## RuAl(110) contact to single-layer WSe₂
ML-r²SCAN+rVV10 with HSE06 band edges results
remark: this method failed a lab check
electron barrier: 0.9 eV